Predictions of a model fitted to DFT for known or invented materials (not first-principles results).

Within ML-r2SCAN+rVV10, La₈Rh₃SbTe₄ (space group R3̄m, no. 166) is found to have a width of the energy range where the principal components of Re ε differ in sign of 0.000 eV.
Within ML-r²SCAN, Y₆NAu₂Te₃ (space group C2/m, no. 12) is found to have an elastic tensor component C11 of 120 GPa.